1. ScGaCu5Sb (No. 225), neutral Sc vacancy (VSc), Sc-rich: ML-r2SCAN+rVV10 E_f 1.67 eV
2. K3Na6Pa3Cl19F5 (No. 12): ML-r2SCAN+rVV10 valence-band hole effective mass 8.8 mₑ